# Properties predicted by machine learning for real and hypothetical materials

ML-r²SCAN+U+rVV10 shifted to the HSE06 gap run on KMgVCl6 [C2] finished: Δn at 589 nm = 0.037
ML-r²SCAN shifted to the HSE06 gap run on BaB₂Se₄ [Cccm, no. 66] finished: Δn at 589 nm = 0.175